Surrogate-model predictions

| formula | symmetry | case | functional | remark | result |
|---|---|---|---|---|---|
| wurtzite AlN | - | complex of the V_N defect and substitutional P on the N site at nearest-neighbour separation | ML-predicted HSE06 | shallow levels aren't counted | energy of the +1/0 transition below the conduction band bottom 1.63 eV |
| 4H-SiC | - | Sb replacing a Si atom next to a C vacancy | ML-estimated HSE06 | shallow levels aren't counted | depth of the +2/+1 level below the CBM 2.23 eV |
| β-Ga2O3 | C2/m | Mg on Ga's site next to Te on O's site | ML-predicted HSE06 | shallow levels aren't counted | CBM-referenced depth of ε(+4/+3) 3.65 eV |
| α-Al2O3 | - | F on O's site next to interstitial Cu | ML-estimated HSE06 | shallow levels aren't counted | CBM-referenced depth of ε(+2/0) 1.88 eV |